Estimates for ideal, clean interfaces

TiSe2(0001)/cubic CdS(100) stack by estimated r2SCAN+rVV10 (remark: this method failed a lab check: work of separation) => ideal work of separation (W_sep) 0.33 J/m2
Mg(0001)/Si3Ge(112) [diamond structure (110)] stack by estimated r2SCAN+rVV10 (remark: this method failed a lab check: work of separation) => ideal work of separation (W_sep) 1.85 J/m2
P4/nmm NdSF(001) on Fm-3m SnF3(100) by estimated r2SCAN+rVV10 => ideal work of separation (W_sep) 0.55 J/m2
Cmcm CrB(010) on Fdd2 Sr3As4(010) by estimated r2SCAN+rVV10 (remark: this method failed a lab check: work of separation) => ideal work of separation (W_sep) 2.56 J/m2
TlBr(110)/BaSiN2(010) stack by estimated r2SCAN+rVV10 => ideal work of separation (W_sep) 0.54 J/m2
SrAg5(10-10)/CaAg(111) stack by estimated r2SCAN+rVV10 => ideal work of separation (W_sep) 1.72 J/m2
TaN(10-10) [P-6m2]/XeIF7(001) stack by estimated r2SCAN+rVV10 (remark: this method failed a lab check: work of separation) => ideal work of separation (W_sep) 0.38 J/m2
Pnma Sr2Ge(100) on P2/c MgWO4(010) by estimated r2SCAN+rVV10 => ideal work of separation (W_sep) 0.89 J/m2
Ru(10-10)/Pt2Si(100) stack by estimated r2SCAN+rVV10 => ideal work of separation (W_sep) 4.25 J/m2
NdMg2(111)/Ti3O(0001) stack by estimated r2SCAN+rVV10 => ideal work of separation (W_sep) 2.88 J/m2
MgF2(100)/TlBiTe2(0001) stack by estimated r2SCAN+rVV10 => ideal work of separation (W_sep) 0.23 J/m2
MgB2(0001)/TmMg(100) stack by estimated r2SCAN+rVV10 => ideal work of separation (W_sep) 4.57 J/m2
Nb3Te(110)/B6O(01-12) stack by estimated r2SCAN+rVV10 (remark: this method failed a lab check: work of separation) => ideal work of separation (W_sep) 4.1 J/m2
Hf(0001)/RuB2(100) stack by estimated r2SCAN+rVV10 => ideal work of separation (W_sep) 4.9 J/m2
Zr2Si(101)/LuTaO4(010) stack by estimated r2SCAN+rVV10 (remark: this method failed a lab check: work of separation) => ideal work of separation (W_sep) 1.32 J/m2
Fm-3m Pd(100) on I4/mcm SrS2(100) by estimated r2SCAN+rVV10 (remark: this method failed a lab check: work of separation) => ideal work of separation (W_sep) 2.12 J/m2
Pm-3m ZrRu(110) on P213 RuSi(110) by estimated r2SCAN+rVV10 (remark: this method failed a lab check: work of separation) => ideal work of separation (W_sep) 4.69 J/m2
P42/mnm IrO2(101) on Pm-3m TiIr3(100) by estimated r2SCAN+rVV10 => ideal work of separation (W_sep) 4.66 J/m2
Ce(111)–MgF2(101) interface by estimated r2SCAN+rVV10 (remark: this method failed a lab check: a work of adhesion's change between two substrates) => separation work 0.84 J/m2
hexagonal NbN(10-11)/K(100) stack by estimated r2SCAN+rVV10 => ideal work of separation (W_sep) 0.75 J/m2
YMg(100)/ZrPtGe(001) stack by estimated r2SCAN+rVV10 => ideal work of separation (W_sep) 3.95 J/m2
WC(10-10)/LiI(100) stack by estimated r2SCAN+rVV10 (remark: this method failed a lab check: work of separation) => ideal work of separation (W_sep) 0.39 J/m2
P6/mmm NdGa2(0001) on Pm-3m TiRe(110) by estimated r2SCAN+rVV10 => ideal work of separation (W_sep) 3.49 J/m2
Fm-3m Co2MnSn(100) on I4/mmm Ca4As2O(101) by estimated r2SCAN+rVV10 (remark: this method failed a lab check: work of separation) => ideal work of separation (W_sep) 1.99 J/m2